Machine-learning estimates, not calculations

| compound | theory | remark | work of separation [J/m²] |
|---|---|---|---|
| MoB$_2$(01$\bar{1}$2) [R$\bar{3}$m]/AlTi$_4$N$_3$(0001) [P6$_3$/mmc] interface | estimated r2SCAN+rVV10 | - | 4.4 |
| Zr$_3$AlN(021) [Cmcm]/AgCd$_2$GaS$_4$(100) [Pmn2$_1$] interface | estimated r2SCAN+rVV10 | this method failed a lab check: work of separation | 2.4 |
| Fm-3m Li2O(111) on R-3 ZnGeO3(0001) | estimated r2SCAN+rVV10 | - | 1.1 |
| orthorhombic Ag2BaSnSe4(010) covered by cubic GaAs(111)A | estimated r2SCAN+rVV10 | - | 1 |
| NiAl(110) [Pm$\bar{3}$m]/Ti$_2$N(110) [P4$_2$/mnm] interface | estimated r2SCAN+rVV10 | - | 3.4 |
| Nb$_3$Se$_4$(10$\bar{1}$0) [P6$_3$/m]/LaSb(100) [Fm$\bar{3}$m] interface | estimated r2SCAN+rVV10 | - | 1 |
| P63/mmc Ho(0001) on P63/mmc Tm(10-11) | estimated r2SCAN+rVV10 | - | 2.4 |
| Ta(110) [Im$\bar{3}$m]/Hf$_2$N$_2$S(0001) [P$\bar{3}$m1] interface | estimated r2SCAN+rVV10 | this method failed a lab check: work of separation | 3.2 |